ML-r²SCAN+U gives a neutral missing tantalum atom (v_Ta) in Sr₂CoTaO₆ (P1̄) (under tantalum-rich conditions) a ΔE_f of 14.78 eV.

ML-r²SCAN+rVV10 predicts that a neutral In vacancy in Ba4In4Si2Te9 (Pbam) (In-rich) has a ΔE_f of 0.62 eV.

ML-r²SCAN predicts that a neutral missing oxygen atom (v_O) in In₂TaO₅ (Immm) (under oxygen-rich conditions) has a ΔE_f of 3.25 eV.

ML-r²SCAN+U gives a neutral missing oxygen atom (v_O) in Pb₂CeCrO₆ (P2₁/c) (under oxygen-rich conditions) a ΔE_f of 2.66 eV.